{"compound": "Br₄ErK", "space_group": "No. 13", "system": "vacant bromine site (Vac_Br)", "method": "ML-HSE06", "remark": "further charges may be stable; 4f levels left out", "(+1/0) CTL above the VBM [eV]": 4.07}